Formula; Functional; Interlayer distance at the interface [Å]
zinc blende-type SiC(110) with an Ag(111) overlayer; ML-r2SCAN+rVV10; 2.13